Crystal & Symmetry & Case & Theory & Remark & Result \\
\hline
NbO(PO4) & P-4m2 & - & ML-DD-r²SCANH & - & DD-r2SCANH minimum direct gap minus fundamental gap 0.19 eV \\
YMo2O6 (yttrium molybdenum oxide) & P21 & - & ML-r²SCAN+U & - & lateral contraction ratio ν 0.31 \\
Ga3O3(VO4) & R3m & at 300 K & ML-r2SCAN meta-GGA & - & median mean free path of heat carriers 26 nm \\
Cs2Te (cesium telluride) & P63/mmc & - & ML-r²SCAN+rVV10 and r²SCAN & - & average ħω_LO 12 meV \\
intermetallic Mn11Fe2Au13 & Pmm2 & - & ML-r2SCAN meta-GGA & - & longitudinal wave velocity 3.7 km s⁻¹ \\
Hf2Sr4CdAl & P-3m1 & - & ML-r2SCAN meta-GGA & - & cohesive energy including spin-orbit coupling 3.0 eV atom⁻¹ \\
α-Ti3SiC2 & - & - & ML-r2SCAN meta-GGA & probably metallic, and in good metals electrons carry most of the heat & κ_min 2.2 W m⁻¹ K⁻¹ \\
intermetallic LiAuAl & P-6m2 & - & ML-r2SCAN meta-GGA & - & g(EF) 0.29 per eV per atom \\